Machine-learning estimates, not calculations

Within ML-estimated r²SCAN+rVV10, Al (111)/GaPO₄ (011̄2) (remark: this method failed a lab check: a work of adhesion's change between two substrates) is found to have a W_sep of 1.3 J/m².